Estimated by a model fitted to DFT

At the ML-HSE06 level, the Be–Sr complex (Be_{i}–Sr_{Zn}) in wurtzite zinc(II) oxide (space group P63mc, hexagonal) shows a binding energy of the complex for Fermi level at the valence band maximum (positive means attraction) of 0.18 eV.
According to estimated HSE06, the Si–B complex (Si_{C}–B_{C}) in C (carbon) (space group Fd-3m, cubic) (remark: shallow levels aren't counted) has a transition level ε(0/-) measured down from the CBM of 3.64 eV.
At the ML-predicted r2SCAN level, diffusion of interstitial As in tetragonal zirconium dioxide (1- charge state) shows a migration barrier of 0.9 eV.
According to ML-predicted HSE06, the Na–F complex (Na_{i}–F_{i}) in silicon-I has a binding energy of the complex for Fermi level in the middle of the gap (positive means attraction) of 0.35 eV.